Surrogate-model predictions for materials that may not exist (not simulated directly).

| compound | space group | case | functional | remark | result |
|---|---|---|---|---|---|
| MgEr deposited on β-Ga2O3(001) | - | - | ML-r2SCAN with HSE06 band edges | this method failed a lab check; 4f levels left out | barrier height Φ_Bn -0.12 eV |
| 1L PdSe2 contacted by Cd(10-10) | - | - | ML-r2SCAN+rVV10 with HSE06 band edges | this method failed a lab check | barrier height Φ_Bn 0.66 eV |
| AlGa3W2N8 (aluminum gallium tungsten nitride) | Pmn21, orthorhombic | - | ML-r²SCAN | - | formation energy per atom -0.60 eV per atom |
| BaCu2O2 (barium copper oxide) | I41/amd, tetragonal | point defect H_i | ML-DD-RSH-CAM | further charges may be stable | (0/-) thermodynamic transition level above the valence band edge 2.81 eV |
| CaNb2S4 (calcium niobium sulfide) | Pnnm, orthorhombic | - | ML-r²SCAN | - | clamped-ion dielectric permittivity ε(∞) 11.2 |
| AlSb0.125As0.875–In0.375Ga0.625As0.9375P0.0625 heterointerface, (110) orientation, at the in-plane lattice constant of InP | - | - | ML-HSE06 + spin-orbit coupling | this method failed a lab check | barrier height for holes going from AlAs0.875Sb0.125 to In0.375Ga0.625As0.9375P0.0625 -0.28 eV |
| 1L HfS2 contacted by ZrN(100) | - | - | ML-r2SCAN+rVV10 | - | rigid work of separation 1.74 J/m² |
| amorphous Sr51As33Ta16 oxide | - | - | ML-r²SCAN | a learned potential made the glass | estimated band gap including tail states 3.81 eV |
| YAg5Te4 (yttrium silver telluride) | Ibam, orthorhombic | - | ML-HSE | - | estimated bandgap energy 0.80 eV |
| Li2LaSmS4 | R-3m | - | ML-DD-r2SCANH | 4f levels left out | estimated bandgap energy 3.46 eV |
| Sr3P4(010) with a RbYS2(0001) overlayer | - | - | ML-r2SCAN+rVV10 with HSE06 band edges | - | barrier height for holes going from RbYS2 to Sr3P4 -0.81 eV |
| Sr6Sb3P | P21/c, monoclinic | - | ML-r2SCAN+rVV10 | - | effective mass of electrons 0.219 m_e |